Estimated by a model fitted to DFT

crystal & functional & work of separation [J/m²] \\
\hline
Zr(0001) [P6_3/mmc]/In(101) [I4/mmm] interface & ML-predicted r2SCAN+rVV10 & 2.77 \\